Ir$_{2}$NiMg (space group I4/mmm); ML-r²SCAN; ω$_{p}$,min: 3.54 eV
Ca6Y3Nb6V6Ga6Si10 (space group P4/nmm); ML-r²SCAN; ω$_{p}$,min: 0.71 eV
Rh$_{4}$Y$_{2}$GeAs$_{3}$ (space group P-4m2); ML-r²SCAN; ω$_{p}$,min: 2.78 eV
Cu$_{3}$Mn$_{2}$Sb (space group P-3m1); ML-r²SCAN; ω$_{p}$,min: 3.11 eV
FeYGe$_{2}$ (space group P2$_{1}$/m); ML-r²SCAN; ω$_{p}$,min: 1.98 eV
ordered Hf$_{0.5}$Ti$_{0.5}$Nb (space group Amm2); ML-r²SCAN; ω$_{p}$,min: 3.79 eV
FeMnScGe$_{2}$ (space group I-4m2); ML-r²SCAN; ω$_{p}$,min: 2.86 eV
NiAuRh (space group P6$_{3}$/mmc); ML-r²SCAN; ω$_{p}$,min: 4.12 eV
AlGaPdFe (space group Pmmm); ML-r²SCAN; ω$_{p}$,min: 2.70 eV
Zn$_{3}$Th (space group P6$_{3}$/mmc); ML-r²SCAN; ω$_{p}$,min: 3.48 eV
Zr7Ti3Sb5 (space group P-3m1); ML-r²SCAN; ω$_{p}$,min: 1.76 eV
Pd$_{4}$GaCa$_{2}$Si$_{3}$ (space group P-4m2); ML-r²SCAN; ω$_{p}$,min: 3.92 eV